Estimates, from a fitted model

# ML-estimated Poisson's ratio; ML-estimated formation enthalpy [eV/atom]
ScZr4N5, 0.23 -2.0
NaEuSe2, 0.27 -1.8
Ga2SrFe2O7, 0.33 -2.2
K2Cu3P4O14, 0.28 -2.1
YV6In6, 0.24 -0.17
Zr0.9Ta0.1C0.87, 0.19 -1.1
orthorhombic Sb3Cu7 [Amm2], 0.33 -0.04
YAlCu2, 0.33 -0.40
YNi0.95Pt0.05Al3, 0.24 -0.64
RbHo3TaNdO9, 0.27 -3.5
Hf2Ti3Si3N2, 0.22 -1.3
Mg3In2Si3O12, 0.29 -2.9
Al1.04Ti3C1.8I0.06, 0.19 -0.8
Li3Zn2AsO6, 0.30 -2.0
cubic LiCo0.95P0.05As0.95 [F-43m], 0.27 -0.51
Pt1.88Rh0.12C2.949, 0.35 0.27
H2Cl2CO5, 0.29 -0.35
Si2.88Ge0.12N4, 0.26 -1.2
Zr0.8Ta0.2C0.96, 0.19 -1.0
LaCuCo3.2Ni0.8, 0.33 -0.12
cubic Hf0.85NbCTi0.15N [Fm-3m], 0.22 -1.3
SrAl2Zn2O7 [I4/mmm], 0.32 -2.7
O0.1Se0.9, 0.28 -0.07
Y3VS7, 0.28 -1.9
Co0.96Zn2.04As2O8, 0.33 -1.6
Cl2C3, 0.31 0.05
Mn8As, 0.24 -0.15
ordered Ti0.8Zr0.2In0.8Ga0.2, 0.25 -0.34
Tc2H3C6Se6Cl15, 0.30 -0.32
Ti3GaCN, 0.21 -1.2
H2Nb3C2Ge3, 0.27 -0.33
Na3PO4, 0.28 -2.5